Estimated by a model fitted to DFT

estimated HSE06 predicts that Ge_int, q = +2 in BeO [P63mc] (wurtzite) has a migration barrier of 1.35 eV. estimated HSE06 predicts that interstitial Si atoms in charge state 0 in bulk 2H-WSe2 has a migration barrier of 0.91 eV. ML-r2SCAN gives the +1 state of Pd interstitial in zinc-blende GaP an energy barrier for diffusion (excluding formation) of 0.37 eV. ML-estimated r2SCAN predicts that Pt migration by the interstitial mechanism in YOF [R-3m] (rhombohedral, charge 0) has a migration barrier of 1.44 eV. ML-estimated r2SCAN predicts that Mn interstitial, q = +4 in α-Al2O3 has a long-range migration barrier of 3.62 eV. estimated r2SCAN predicts that Sc migration by the vacancy mechanism in Mo [Im-3m] (bcc, on Mo's site, paired with a vacancy of Mo) has a migration barrier of 1.52 eV. ML-estimated HSE06 predicts that W on Y moving with a neighbouring V_Y with charge -2 in bixbyite Y2O3 has a migration enthalpy of 3.2 eV. estimated r2SCAN predicts that migration of interstitial Ni in InP [F-43m] (zinc-blende, charge +2) has a diffusion barrier of 0.97 eV.